{"formula": "non-crystalline Al0.59Si0.22B0.19O0.94N0.44", "xc": "ML-r²SCAN+rVV10", "remark": "a learned potential made the glass", "mass density ρm [g/cm^3]": 2.84}
{"formula": "Ti4H8ScO5", "sg": "#15", "xc": "ML-r²SCAN+U+rVV10", "electron effective mass [mₑ]": 3.2}
{"formula": "Sb3AsC4Br3I (10-1) surface", "sg": "#1", "xc": "ML-r²SCAN+rVV10", "γ_surf [J m-2]": 0.22}
{"formula": "Cu(111) on ZnTiO3(10−14) (ilmenite structure)", "xc": "ML-r²SCAN+rVV10 with HSE06 band edges", "electron barrier height [eV]": 1.41}
{"formula": "AlxGa1−xSb (x = 0.0625)/InxAl1−xSb (x = 0.0625) heterojunction, (001) orientation, at the in-plane lattice constant of In0.875Al0.125As", "xc": "ML-HSE06 + SOC", "remark": "this method failed a lab check", "barrier height for electrons going from the first layer to the second layer [eV]": 0.21}
{"formula": "Th3(BSe3)4", "sg": "#220", "xc": "ML-HSE06", "predicted bandgap [eV]": 2.53}
{"formula": "CoTcF (-111) surface", "sg": "#2", "xc": "ML-r2SCAN", "γ_surf [J m-2]": 0.60}
{"formula": "monolayer MoS2/Fe(110)", "xc": "ML-r²SCAN+rVV10 with HSE06 band edges", "remark": "this method failed a lab check", "electron barrier height [eV]": 0.76}
{"formula": "SrZnAsF", "sg": "P4/nmm", "case": "Ge on As's site", "xc": "ML-r²SCAN with HSE06 band edges", "remark": "further charges may be stable", "(0/−) level relative to the valence band maximum [eV]": 0.40}
{"formula": "CaNiZn2", "sg": "Pnma", "case": "(110) surface", "xc": "an ML model of the study of adsorption in HSE06 (starting from r²SCAN's structures)", "nitrogen adsorption energy calculated with the HSE06 hybrid functional [eV]": -0.19}
{"formula": "Cs2K2Ge3S3", "sg": "C2/c", "case": "F on S's site, in the growth that favours it most", "xc": "ML-r²SCAN+rVV10 with HSE06 band edges", "remark": "further charges may be stable", "ΔHf (EF = E_VBM + Eg/2) [eV]": 1.20}
{"formula": "ScTiN2", "sg": "P4/nmm", "xc": "ML-r2SCAN", "remark": "without LO-TO splitting", "maximum zone-center phonon frequency (no LO-TO splitting) [cm^-1]": 636}